monolayer WSSe (S side down) contacted by NbSe2 by ML-r²SCAN+rVV10 → unrelaxed work of separation 0.30 J/m²
Ca (110) (Fm-3m) on K2O (110) (Fm-3m), fit 3 by ML-r²SCAN+rVV10 (remark: this method failed a lab check) → work of separation 1.09 J/m²
trigonal Si1 Te1 Ti1 (P-3m1, no. 164), interstitial Te diffusion, path: the easiest by ML-r²SCAN on a learned potential's paths → migration barrier 0.42 eV
RuAl2 (001) (Fddd)/AgLaOS (001) (P4/nmm) interface, fit 2 by ML-r²SCAN+rVV10 with HSE06 band edges → valence offset (film less substrate) 1.36 eV
Cu5Mn5Ag2 (C2/m) by ML-DFT (r2SCAN) → bulk modulus 112 GPa
monoclinic Mo3 O24 Rh1 Sr9 Tm3 (P21/c, no. 14) by ML-DFT (r2SCAN) → electronic permittivity 5.02
P3121 BeF2(10-10) on P2/c MgWO4(010) by ML-r²SCAN+rVV10 with HSE06 band edges → valence offset (film less substrate) -2.40 eV
trigonal H2 O1 Rb4 (P3m1, no. 156) by ML-r²SCAN+rVV10 → hole mass 8.8 m_e